NiAgTe (F-43m) was studied in ML-r²SCAN+rVV10, where its modulus of rigidity equals 20.9 GPa.